Estimated by a model fitted to DFT

interface between Tl(0001) and HfSi2(111) by estimated r²SCAN+rVV10 (remark: this method has passed no lab check, and failed one on pairs that react) => ideal work of separation 1.2 J/m2
P-421m BaSe3(100) on P42/ncm AuI(001) by estimated r²SCAN+rVV10 => ideal work of separation 0.2 J/m2
NbRu(101) with an YH2(111) overlayer by estimated r²SCAN+rVV10 => ideal work of separation 2.6 J/m2
TaN(11-20) [P-6m2] with a Cu3Al(100) overlayer by estimated r²SCAN+rVV10 => ideal work of separation 3.3 J/m2